Output of a DFT surrogate (not calculations)

ML-r²SCAN run on Y3As2S in No. 146 finished: intrinsic resistivity at 300 K = 19.2 μΩ cm
ML-r²SCAN run on Fe-Ti metallic glass (19 at.% Ti, balance Fe) (remark: a learned potential made the glass) finished: density = 7.05 g/cm³
ML-r²SCAN run on TiAg2SrS4 in No. 121 finished: ε(0) = 14.2
ML-r²SCAN run on amorphous Ge93Ni7 oxide (remark: a learned potential made the glass) finished: static relative permittivity εr = 5.89